# Predictions of a model fitted to DFT for materials that may not exist

We ran ML-r²SCAN+U on MnNbO₆Y (space group P4₂nm) (remark: without LO-TO splitting) and found that its highest Γ-point phonon frequency is 807 cm⁻¹.
When Pd(001) on TiSi2(010) (C54 structure) is calculated with ML-r²SCAN+rVV10 (remark: this method failed a lab check), the work of separation is 4.50 J/m2.
When HfB2 on Si(001), with segregated Cl is calculated with ML-r²SCAN with HSE06 band edges (remark: this method failed a lab check), the Schottky barrier to the conduction band is 0.42 eV.
When La₅Si₄ (110) (space group P4₁2₁2) is calculated with ML-DFT (r2SCAN), the γ_surf is 0.96 J/m2.